Crystal & Space group & Functional & Longitudinal sound speed [km/s] \\
\hline
LaFe2Si2C & #123 & ML-r2SCAN & 6.4 \\
La2Ti8Sn5Au8 & C2/m & ML-r2SCAN & 4.2 \\
BaBe2Ti2O7 & Cmc21 & ML-r2SCAN & 7.2 \\
CaZrGaGe & Amm2 & ML-r2SCAN & 5.4 \\
Sc2ZnTb9 & #123 & ML-r2SCAN & 3.2 \\
PdCu5Zn6 & #164 & ML-r2SCAN & 4.6 \\
Sc2TiNi21Te3Pt15 & #146 & ML-r2SCAN & 4.4 \\
B2RuCrO6 & #44 & ML-r2SCAN+U & 8.7 \\
CoZn8 & #139 & ML-r2SCAN & 4.4 \\
magnesium hexafluorosilicate & #163 & ML-r2SCAN & 6.0 \\
Ba2In2Bi5 & #123 & ML-r2SCAN+rVV10 & 2.5 \\
La3Fe2In3 & C2/m & ML-r2SCAN & 3.6 \\
SeAgHfS4 & Imma & ML-r2SCAN & 3.9 \\
Ba2ZrMn4Si4 & #71 & ML-r2SCAN & 4.8 \\
SrLaAu2 & Amm2 & ML-r2SCAN & 3.0 \\
Sc12Ni5In & #71 & ML-r2SCAN & 5.3 \\
SrCa2CuS8 & #2 & ML-r2SCAN & 4.8 \\
Nb10PtTa5 & #97 & ML-r2SCAN & 4.8 \\
Pd8CuP2 & #12 & ML-r2SCAN & 4.6 \\
Ca6PdZn2 & #189 & ML-r2SCAN & 3.9 \\
AlOF & P41212 & ML-r2SCAN & 8.7 \\
BaNi2Ga9 & #191 & ML-r2SCAN & 4.0 \\
La12AlSi5 & Immm & ML-r2SCAN & 3.6 \\
CaCo2V2O8 & #142 & ML-r2SCAN+U & 6.6 \\
Y2MgPd4As3 & #115 & ML-r2SCAN & 4.4 \\
Sb4AsSe2Pt & #10 & ML-r2SCAN & 3.6 \\
Sn2Ir3Si & #166 & ML-r2SCAN & 4.8 \\
SrYbCo4 & #216 & ML-r2SCAN & 3.7 \\
AlLuSe3 & R-3 & ML-r2SCAN & 4.2 \\
Mg2MnMo4IrPt10 & #74 & ML-r2SCAN & 4.9 \\
TaV2B2 & #127 & ML-r2SCAN & 7.7 \\
potassium pertechnetate & #88 & ML-r2SCAN & 3.5 \\